Formula; Functional; Density [g/cm³]
Ga26Te54S20 glass; an ML model of a learned potential; 4.93
71.8SiO2–10.5Y2O3–17.7MgO glass (mol%); an ML model of a learned potential; 2.93
Si26As4Se58S12 glass; an ML model of a learned potential; 2.99
amorphous As64Sr36 oxide; an ML model of a learned potential; 4.04